Learned estimates of DFT results for materials that may not exist (not calculations):

* palladium monosilicide (011) with a gold(001) overlayer: ML-r2SCAN+rVV10 (remark: this method failed a lab check) Young's contact angle 36 deg
* Mo-terminated strontium molybdate(IV) (001) with a hafnium(0001) overlayer: ML-r2SCAN+rVV10 (remark: this method failed a lab check) Young's contact angle 46 deg
* zirconium carbide (110) with an iron(110) overlayer: ML-r2SCAN+rVV10 (remark: this method failed a lab check) Young's contact angle 56 deg
* tantalum pentoxide (100) with a scandium(0001) overlayer: ML-r2SCAN+rVV10 (remark: this method failed a lab check) Young's contact angle 14 deg
* zinc metatitanate (101̄4) with an iron(110) overlayer: ML-r2SCAN+rVV10 (remark: this method failed a lab check) Young's contact angle 112 deg
* Al-terminated aluminum diboride (0001) with a cobalt aluminide (110) overlayer: ML-r2SCAN+rVV10 (remark: this method failed a lab check) Young's contact angle 76 deg
* Fe(110) on CoSi(110) (FeSi structure): ML-r2SCAN+rVV10 (remark: this method failed a lab check) Young's contact angle 68 deg
* antimony trioxide (100) with a lead(001) overlayer: ML-r2SCAN+rVV10 (remark: this method failed a lab check) Young's contact angle 123 deg
* α-cristobalite-type silica(001) with a copper(111) overlayer: ML-r2SCAN+rVV10 (remark: this method failed a lab check) Young's contact angle 97 deg
* W(110) on KCl(001) (rock salt structure): ML-r2SCAN+rVV10 (remark: this method failed a lab check) Young's contact angle 153 deg
* TiSi-terminated pentatitanium trisilicide (0001) with an antimony(0001) overlayer: ML-r2SCAN+rVV10 (remark: this method failed a lab check) Young's contact angle 0 deg
* La(001) on HfSiO4(100) (zircon structure): ML-r2SCAN+rVV10 (remark: this method failed a lab check) Young's contact angle 50 deg